orthorhombic PdSe2(001)/orthorhombic K2Se3(010) interface by ML-r2SCAN+rVV10 (remark: this method failed a lab check) -> work of separation 0.42 J/m²
BaMgRhIn3 (Pmma), neutral Mg vacancy, Mg-rich by ML-r2SCAN meta-GGA -> defect formation energy 1.60 eV